| formula | symmetry | theory | result |
|---|---|---|---|
| orthorhombic ZrCo2Te8Pd3Pt2 | Imm2 | ML-r2SCAN+rVV10 | B/G 2.80 |
| tetragonal B2Cd | I4/mmm | ML-r2SCAN meta-GGA | calculated density 6.36 g/cm3 |
| ScCu3Al2 | C2/m | ML-r2SCAN meta-GGA | calculated density 5.52 g/cm3 |
| monoclinic RbNbBi2O6 | Pc | ML-r2SCAN meta-GGA | density of states effective mass for electrons 1.36 mₑ |